Calculated results with some random noise added

We ran approximate HSE06 hybrid DFT on the titanium–zirconium complex (Ti_Hf–Zr_Hf) in o-hafnium dioxide [Pca2₁, #29] (remark: the host may rearrange around Ti_Hf(+2)) and found that its complex binding energy (isolated defects minus complex) for (Ti_Hf-Zr_Hf)⁺² from Ti_Hf⁺² + Zr_Hf⁰ is -0.44 eV.